Q: What does ML-HSE06 give for LaMgON (Pca21, #29)?
A: The electronic permittivity is 4.93.

Q: What does ML-r²SCAN give for KLaMo2O8 (Pc, #7)?
A: The electronic permittivity is 3.54.